Estimates for ideal, clean interfaces

Compound; Theory; Remark; Result
Fe4N(110)/Co2B(211) stack; estimated r2SCAN+rVV10; -; separation work 4.7 J/m^2
HfMo2(111)/RbTbS2(10-14) stack; estimated r2SCAN+rVV10; this method failed a lab check: work of separation; separation work 1.79 J/m^2
Pb(111)/Sr-terminated SrZrO3(101) interface; estimated r2SCAN+rVV10; this method failed a lab check: a work of adhesion's change between two substrates; ideal work of separation (W_sep) 0.58 J/m^2
WC(10-10)/Y2BiO2(001) stack; estimated r2SCAN+rVV10; -; separation work 3.39 J/m^2
BaSnO3(100)/NaCl(100) stack; estimated r2SCAN+rVV10; -; separation work 1.03 J/m^2
Mg2GeO4(110)/ZnCr2O4(110) stack; estimated r2SCAN+rVV10; -; separation work 4.18 J/m^2
NdGa2(10-11)/orthorhombic SrZrO3(001) stack; estimated r2SCAN+rVV10; this method failed a lab check: work of separation; separation work 1.62 J/m^2
Ca(111)/TiAl(101) stack; estimated r2SCAN+rVV10; -; separation work 1.96 J/m^2
CuAl(11-2)/MoC(10-10) stack; estimated r2SCAN+rVV10; -; separation work 3.23 J/m^2
Ta(111)/Bi2Se3(0001) stack; estimated r2SCAN+rVV10; this method failed a lab check: work of separation; separation work 2.93 J/m^2
Nb(110)/Ta2Si(101) interface; estimated r2SCAN+rVV10; this method has passed no lab check, and failed one on pairs that react; ideal work of separation (W_sep) 4.43 J/m^2
FePt(001)/TbHg(110) stack; estimated r2SCAN+rVV10; -; separation work 3.4 J/m^2